formula	symmetry	method	reflectance at 633 nm [%]
Ce2 O2 Sb3 Sr4	R-3m, no. 166	ML-r2SCAN+rVV10	27.9